Q: What does ML-r²SCAN and HSE06 give for BaIrO6Te (space group P312)?
A: The static dielectric constant is 9.8.

Task: estimate the ML-r²SCAN+rVV10 result for an In(101)/molybdenum disilicide-type WSi2(110) stack (remark: this method failed a lab check).
Answer: work of separation 1.82 J m-2

Q: What does ML-DFT-LDA give for Co2TaSn (space group Fm-3m)?
A: The formation energy from the elements is -0.15 eV per atom.

Q: What does ML-r²SCAN+rVV10 with HSE06 band edges give for Pnnm CuSe2(010) on P312 SrGeTeO6(11-20) (remark: this method failed a lab check)?
A: The φ_Bn is 1.84 eV.

Task: estimate the ML-r2SCAN meta-GGA result for a Pb3Nb gate electrode on amorphous SiO2 (remark: a learned potential made the glass).
Answer: work of adhesion W_ad for rigid separation 0.04 J m-2

Task: estimate the ML-r2SCAN meta-GGA result for Ti4PtC2 (space group I4/mmm).
Answer: shear modulus G 105 GPa

Q: What does ML-r²SCAN+rVV10 give for Cu3TaTe4 (space group P-43m)?
A: The shear modulus G is 25.1 GPa.

Q: What does ML-r²SCAN+rVV10 give for NbH15C10O3 (space group P-1)?
A: The hole effective mass m_h* is 9.5 mₑ.